Machine-learning estimates, not calculations

{"compound": "BN", "space_group": "F-43m", "system": "interstitial Au diffusion, zinc-blende, charge -1", "method": "estimated r2SCAN", "diffusion barrier [eV]": 2.39}
{"compound": "hexagonal La2O3", "space_group": "P-3m1", "system": "C_O-Ti_La pair", "method": "surrogate HSE06", "defect-pair binding energy for C_O(0) + Ti_La(+1) → C_O–Ti_La(+1) [eV]": 1.28}